Estimates for ideal, clean interfaces

Calculations on copper germanium telluride (010) on HfMo2(110) with ML-estimated r2SCAN+rVV10 yield a separation work of 2.89 J m⁻².
With ML-estimated r2SCAN+rVV10, we obtain for neodymium monoselenide (100) on ditantalum nitride (11-2-1) a separation work of 1.93 J m⁻².
With ML-estimated r2SCAN+rVV10, we obtain for HoRh(110) on hexagonal cadmium selenide (11-20) (remark: this method failed a lab check: work of separation) a separation work of 1.66 J m⁻².
Calculations on V3Ge(111) on calcium fluoride (111) with ML-estimated r2SCAN+rVV10 (remark: this method failed a lab check: work of separation) yield a separation work of 1.52 J m⁻².